Surrogate-model predictions

crystal & method & remark & work of separation [J/m2] \\
\hline
hexagonal WC(11$\bar{2}$0)/palmierite-type Sr$_3$V$_2$O$_8$(0001) stack & ML-estimated r2SCAN+rVV10 & this method failed a lab check: work of separation & 1.9 \\
cubic LiBr(100)/orthorhombic GeSe(100) stack & ML-estimated r2SCAN+rVV10 & - & 0.3 \\